Machine-learning estimates, not calculations

We ran ML-estimated r2SCAN+rVV10 on Cmcm BaPdS2(010) on I41/a BaMoO4(101) and found that its work of separation per unit area is 0.9 J m⁻².

We ran ML-estimated r2SCAN+rVV10 on cubic PrHg(110) with a hexagonal Ti5Si3(10-11) overlayer and found that its work of separation per unit area is 2.3 J m⁻².